1L gallium selenide contacted by palladium (100); ML-r2SCAN+rVV10; unrelaxed work of separation 1.25 J/m²
1L antimony telluride contacted by niobium (100); ML-r2SCAN+rVV10; unrelaxed work of separation 4.68 J/m²
1L tin monosulfide contacted by PdBi2; ML-r2SCAN+rVV10; unrelaxed work of separation 0.41 J/m²
monolayer MoTe2 on In(101); ML-r2SCAN+rVV10; unrelaxed work of separation 0.45 J/m²
1L zirconium trisulfide contacted by Pt3Sn (111); ML-r2SCAN+rVV10; unrelaxed work of separation 0.86 J/m²
1L gallium telluride contacted by cobalt disilicide (110); ML-r2SCAN+rVV10; unrelaxed work of separation 0.65 J/m²
1L gallium(II) sulfide contacted by platinum (100); ML-r2SCAN+rVV10; unrelaxed work of separation 1.28 J/m²
monolayer phosphorene on Ti2CCl2; ML-r2SCAN+rVV10; unrelaxed work of separation 0.26 J/m²